Every entry in this file is a machine-learned estimate of what the listed functional would return, not a calculated or measured result. Some random noise has been added.

The interfacial segregation energy (energy at the preferred interface site, taking the semiconductor interior as zero) for a single lithium interstitial at the junction of Cr3Si and Si (001) (remark: an idealized interface), according to surrogate DFT-r2SCAN, is -0.5 eV.
The surrogate DFT-r2SCAN functional places the interfacial segregation energy for bismuth substituting for Si located at the Si (111)/Hf3Si2 boundary (remark: an idealized interface) at about -0.99 eV.
In the case of CaSi (CrB type) on Si (110) with arsenic on a host lattice site at the interface (remark: an idealized interface), the best-site segregation energy from surrogate DFT-r2SCAN is -0.8 eV.
We report the surrogate DFT-r2SCAN segregation energy (final minus initial energy as the dopant leaves the semiconductor interior for the best interface site) for one titanium atom in an interstitial position at the Si (111) face beneath a layer of LaOs2 (remark: an idealized interface) as -2.1 eV.
